| Compound | Method | Valence offset (film less substrate) [eV] |
|---|---|---|
| R-3m Th3N4(0001) on Fddd Ag2SeO4(011) | ML-r2SCAN+rVV10 with HSE06 band edges | 1.76 |